At the ML-r²SCAN+D3 level, amorphous Ge₁₂As₁₄Se₇₄ (remark: a learned potential made the glass) shows a predicted band gap excluding tail states of 1.73 eV.

At the ML-HSE06 level, amorphous Ga₅Si₂₃Sb₇₂ (remark: a learned potential made the glass) shows a predicted band gap excluding tail states of 1.36 eV.

According to ML-r²SCAN, amorphous (La₂O₃)₀.₇₃₉(SiO₂)₀.₂₆₁ (remark: a learned potential made the glass) has a predicted gap with tail states of 3.97 eV.

According to ML-HSE06, amorphous (SiO₂)₀.₈₂₄(Al₂O₃)₀.₀₇(TiO₂)₀.₀₅₃(MgO)₀.₀₅₃ (remark: a learned potential made the glass) has a predicted gap with tail states of 4.82 eV.